Estimates from a network trained on simulations for known or invented materials (not calculations)

ML-r2SCAN+rVV10 run on orthorhombic RuP2(101)/monoclinic Te2O5(100) junction, lattice match 2 (remark: this method failed a lab check) finished: work per unit area to separate the interface into two free surfaces = 2.2 J/m^2